1. La<sub>2</sub>Ni<sub>4</sub>AgP<sub>3</sub> (P-4m2): ML-r2SCAN 550 nm reflectance 45.9 %
2. KTlTeO<sub>3</sub> (P-3): ML-r2SCAN shifted to the HSE06 gap index of refraction for c-polarized light (589 nm) 2.00
3. Er<sub>5</sub>Si<sub>3</sub> (P6<sub>3</sub>/mcm): ML-r2SCAN transverse speed of sound 2.76 km s⁻¹
4. La<sub>2</sub>MnTiO<sub>6</sub> (Fm-3m), at a temperature of 300 K: ML-r2SCAN+U κ<sub>lat</sub> (grain size 100 nm) 2.51 W m-1 K-1
5. TmLa<sub>2</sub>RuO<sub>4</sub> (C2/m): ML-r2SCAN ρλ along the most favorable axis 28.3 ×10⁻¹⁶ Ω m²
6. KSc<sub>3</sub>O<sub>5</sub> (P2<sub>1</sub>/m): ML-r2SCAN+rVV10 cell volume per atom 13.2 A^3/atom
7. ZrPt<sub>2</sub>Ge<sub>6</sub> (C2/m): ML-r2SCAN imaginary part of the dielectric constant at a wavelength of 633 nm 27.2
8. InSiSe<sub>3</sub> (R-3): ML-r2SCAN shifted to the HSE06 gap static refractive index n(0) 2.79